Surrogate-model predictions for known or invented materials:

Task: estimate the ML-r2SCAN+rVV10 result for the cobalt niobium selenide CoNb3Se8 (Pmm2, No. 25).
Answer: dip reflectance 32.9 %

Task: estimate the ML-r²SCAN result for Ta3In2 intermetallic (R-3m, No. 166).
Answer: dip reflectance 49.8 %

Q: What does ML-r²SCAN give for N3RhAl3Si2 (P-62m, No. 189)?
A: The dip reflectance is 27.5 %.

Task: estimate the ML-r²SCAN result for BaSr6Ca (C2/m).
Answer: dip reflectance 51.5 %

Task: estimate the ML-r²SCAN result for Pd2SiP (R-3m, No. 166).
Answer: dip reflectance 51.4 %

Task: estimate the ML-r²SCAN result for the thorium arsenide ThAs3 (Pm-3m, No. 221).
Answer: dip reflectance 50.9 %

Q: What does ML-r²SCAN give for CrIr3 (Pm-3m)?
A: The dip reflectance is 59.4 %.

Task: estimate the ML-r²SCAN result for the gold zinc boride Au5Zn4B (P4/mmm, No. 123).
Answer: dip reflectance 65.8 %

Task: estimate the ML-r²SCAN result for Ba2Ge2In3Ga (Cm, No. 8).
Answer: dip reflectance 52.5 %

Task: estimate the ML-r²SCAN result for Fe5Ru2 intermetallic (I4/mmm, No. 139).
Answer: dip reflectance 54.1 %

Task: estimate the ML-r²SCAN result for BaZnCu3 intermetallic (I4mm, No. 107).
Answer: dip reflectance 49.5 %

Task: estimate the ML-r²SCAN result for the scandium cobalt iridium boride Sc2CoIr5B2 (P4/mbm, No. 127).
Answer: dip reflectance 49.9 %